Machine-learning estimates for materials that may not exist:

Task: estimate the ML-r2SCAN meta-GGA result for the HfO2–crystalline Ta3WN4 interface (remark: a learned potential made the glass).
Answer: work of separation W_sep without relaxation 1.31 J m-2

Task: estimate the ML-r2SCAN meta-GGA result for the HfO2–largely disordered Pb3Zr interface (remark: a learned potential made the glass).
Answer: work of separation W_sep without relaxation 1.22 J m-2

Q: What does ML-r2SCAN meta-GGA give for the Al2O3–largely disordered Pb3Ti interface (remark: a learned potential made the glass)?
A: The work of separation W_sep without relaxation is 0.69 J m-2.

Task: estimate the ML-r2SCAN meta-GGA result for the Al2O3–largely disordered Ni3Zr interface, interfacial oxygen 2 nm⁻² (remark: a learned potential made the glass).
Answer: work of separation W_sep without relaxation 3.29 J m-2

Q: What does ML-r2SCAN meta-GGA give for the ZrO2–crystalline W3HfC4 interface, interfacial oxygen 2 nm⁻² (remark: a learned potential made the glass)?
A: The work of separation W_sep without relaxation is 3.66 J m-2.

Q: What does ML-r2SCAN meta-GGA give for the ZrO2–RhSb interface (remark: a learned potential made the glass)?
A: The work of separation W_sep without relaxation is 0.19 J m-2.

Task: estimate the ML-r2SCAN meta-GGA result for the HfO2–CoTi interface, interfacial oxygen 4.5 nm⁻² (remark: a learned potential made the glass).
Answer: work of separation W_sep without relaxation 3.73 J m-2

Task: estimate the ML-r2SCAN meta-GGA result for the ZrO2–Lu3W interface, interfacial oxygen 4.5 nm⁻² (remark: a learned potential made the glass).
Answer: work of separation W_sep without relaxation 4.56 J m-2

Q: What does ML-r2SCAN meta-GGA give for the HfSiO4–Y interface (remark: a learned potential made the glass)?
A: The work of separation W_sep without relaxation is 3.40 J m-2.

Q: What does ML-r2SCAN meta-GGA give for the Al2O3–largely disordered Zn3Ir interface, interfacial oxygen 2 nm⁻² (remark: a learned potential made the glass)?
A: The work of separation W_sep without relaxation is 2.19 J m-2.

Q: What does ML-r2SCAN meta-GGA give for the Al2O3–Sb3Co interface (remark: a learned potential made the glass)?
A: The work of separation W_sep without relaxation is 0.18 J m-2.

Q: What does ML-r2SCAN meta-GGA give for the Al2O3–PtTi interface (remark: a learned potential made the glass)?
A: The work of separation W_sep without relaxation is 2.73 J m-2.

Q: What does ML-r2SCAN meta-GGA give for the ZrO2–crystalline Mo3NbC4 interface, interfacial oxygen 7 nm⁻² (remark: a learned potential made the glass)?
A: The work of separation W_sep without relaxation is 2.81 J m-2.

Q: What does ML-r2SCAN meta-GGA give for the HfO2–GaPb interface, interfacial oxygen 7 nm⁻² (remark: a learned potential made the glass)?
A: The work of separation W_sep without relaxation is 2.82 J m-2.

Task: estimate the ML-r2SCAN meta-GGA result for the HfO2–Fe3Ti interface (remark: a learned potential made the glass).
Answer: work of separation W_sep without relaxation 3.20 J m-2

Q: What does ML-r2SCAN meta-GGA give for the ZrO2–ZrTi interface (remark: a learned potential made the glass)?
A: The work of separation W_sep without relaxation is 4.51 J m-2.

Q: What does ML-r2SCAN meta-GGA give for crystalline MoAlN2 on amorphous SiO2 (remark: a learned potential made the glass)?
A: The work of separation W_sep without relaxation is 1.42 J m-2.

Q: What does ML-r2SCAN meta-GGA give for the ZrO2–CoCr interface, interfacial oxygen 7 nm⁻² (remark: a learned potential made the glass)?
A: The work of separation W_sep without relaxation is 2.61 J m-2.

Task: estimate the ML-r2SCAN meta-GGA result for Nb3Hf on amorphous Al2O3 (remark: a learned potential made the glass).
Answer: work of separation W_sep without relaxation 3.20 J m-2

Task: estimate the ML-r2SCAN meta-GGA result for the Al2O3–Ta3Cu interface (remark: a learned potential made the glass).
Answer: work of separation W_sep without relaxation 2.38 J m-2

Q: What does ML-r2SCAN meta-GGA give for the Al2O3–crystalline RuTiC2 interface (remark: a learned potential made the glass)?
A: The work of separation W_sep without relaxation is 1.09 J m-2.

Task: estimate the ML-r2SCAN meta-GGA result for the SiO2–SbSn interface (remark: a learned potential made the glass).
Answer: work of separation W_sep without relaxation 0.04 J m-2

Task: estimate the ML-r2SCAN meta-GGA result for the Al2O3–crystalline Cu3WMn4 interface, interfacial oxygen 4.5 nm⁻² (remark: a learned potential made the glass).
Answer: work of separation W_sep without relaxation 1.95 J m-2

Task: estimate the ML-r2SCAN meta-GGA result for the HfO2–CaBa interface (remark: a learned potential made the glass).
Answer: work of separation W_sep without relaxation 2.53 J m-2

Q: What does ML-r2SCAN meta-GGA give for the ZrO2–PdPt interface (remark: a learned potential made the glass)?
A: The work of separation W_sep without relaxation is 1.34 J m-2.

Task: estimate the ML-r2SCAN meta-GGA result for the Al2O3–AgPt interface, interfacial oxygen 4.5 nm⁻² (remark: a learned potential made the glass).
Answer: work of separation W_sep without relaxation 2.15 J m-2

Q: What does ML-r2SCAN meta-GGA give for the Al2O3–largely disordered VPt interface (remark: a learned potential made the glass)?
A: The work of separation W_sep without relaxation is 2.70 J m-2.

Task: estimate the ML-r2SCAN meta-GGA result for crystalline WN on amorphous ZrO2 with 4.5 O/nm² between them (remark: a learned potential made the glass).
Answer: work of separation W_sep without relaxation 4.22 J m-2

Task: estimate the ML-r2SCAN meta-GGA result for the ZrO2–crystalline Cd interface, interfacial oxygen 2 nm⁻² (remark: a learned potential made the glass).
Answer: work of separation W_sep without relaxation 2.04 J m-2

Q: What does ML-r2SCAN meta-GGA give for Ca3Ga on amorphous Al2O3 (remark: a learned potential made the glass)?
A: The work of separation W_sep without relaxation is 2.76 J m-2.

Q: What does ML-r2SCAN meta-GGA give for the ZrO2–AuCr interface (remark: a learned potential made the glass)?
A: The work of separation W_sep without relaxation is 1.61 J m-2.

Task: estimate the ML-r2SCAN meta-GGA result for Co3Ca on amorphous HfSiO4 (remark: a learned potential made the glass).
Answer: work of separation W_sep without relaxation 1.90 J m-2